Neural-network predictions for known or invented materials (not calculations):

[ML-hybrid DFT (HSE06)] Ag2CdSnSeS3 [No. 8], Al_Sn (remark: further charges may be stable): (−/0) level relative to the valence band maximum = 0.06 eV
[ML-r²SCAN+rVV10] MgSb2 [No. 160]: modulus of rigidity = 13.8 GPa
[ML-r²SCAN with HSE06 band edges] HoCuS2 [No. 62], V_Cu, at the allowed chemical potentials that minimize its formation energy (remark: further charges may be stable): energy of defect formation with the Fermi level at the gap centre = -0.22 eV
[ML-DFT (r2SCAN)] Mo8Sn2O15 [C2/c], (10-2) surface: E_vac − EF = 4.33 eV